# A fitted model's guesses (not simulated directly)

| Crystal | Space group | Theory | n at 589 nm |
|---|---|---|---|
| B10H8Bi4O3Se | P21 | ML-r2SCAN+rVV10 shifted to the HSE06 gap | 2.89 |
| monoclinic Bi₃YSe₆ | P2₁/m, #11 | ML-r2SCAN shifted to the HSE06 gap | 4.40 |